ML-r2SCAN+rVV10 with HSE06 band edges predicts that the Ag₄SiO₄ (111)/ZnO (101̄0) heterojunction has a valence-band offset (Ag₄SiO₄ minus ZnO) of 0.63 eV.
ML-r2SCAN+rVV10 with HSE06 band edges predicts that the CdZnTe₂ (100) [zincblende (110)]/Si (100) heterojunction has a valence-band offset (CdZnTe₂ minus Si) of -0.40 eV.
ML-r2SCAN+rVV10 with HSE06 band edges gives the NaHoS₂ (0001)/hexagonal MoTe₂ (0001) heterojunction (remark: 4f levels left out) a valence-band offset (NaHoS₂ minus MoTe₂) of 0.56 eV.
ML-r2SCAN+rVV10 with HSE06 band edges gives the Mg₂Sn (111)/Si (100) heterojunction a valence-band offset (Mg₂Sn minus Si) of 0.49 eV.